These notes report only estimates from a machine-learned model of what the named methods would give, not calculations or measurements. Some random noise has been added.

The short answer is that the estimated HSE06 pair binding energy (energy of the isolated neutral defects minus that of the neutral pair) for silicon with an extra Co atom between lattice sites sitting right next to a substitutional S atom is 0.9 eV.
The predicted trap binding energy (last interstitial only, all species neutral, positive if trapped) for an extra Li atom between lattice sites held at the Bi4V complex in Si (Fd-3m), using estimated HSE06, is 0.6 eV.
Density functional theory with estimated HSE06 puts the neutral complex binding energy for a complex of substitutional H and Na substituting for Ge at nearest-neighbour separation in Ge at 2.3 eV.
Note on Hf at an interstitial site bound to the vacancy-dopant cluster Ge3V in silicon (remark: all defects neutral): stepwise interstitial binding energy with estimated HSE06 is 3.4 eV.
Modelling a single Pd atom replacing Si and the In_Si substitutional defect side by side in silicon with estimated HSE06, one finds that the neutral-pair binding energy is about 1.3 eV.
As for SiGe, ordered as zinc blende (the real alloy is random) with interstitial W sitting right next to substitutional Se on the Ge site, the binding energy (energy released when two neutral defects form a neutral pair) with estimated HSE06 comes out at 0.9 eV.
With the estimated HSE06 functional, the pair binding energy for one Y atom in place of a host Si atom as a nearest neighbour of Pt on the Si sublattice in SiGe (F-43m) (remark: all defects neutral) works out to 1.0 eV.
Applied to the Ga_Ge substitutional defect in the first coordination shell of a single Mn atom replacing Ge in germanium, estimated HSE06 gives the binding energy (drop in energy from two distant neutral defects to one neutral pair) as 0.3 eV.
The estimated HSE06 pair dissociation energy (energy needed to split the neutral pair into isolated neutral defects) for Si with Ga on the Si sublattice sitting right next to a single Ag interstitial is 1.8 eV.
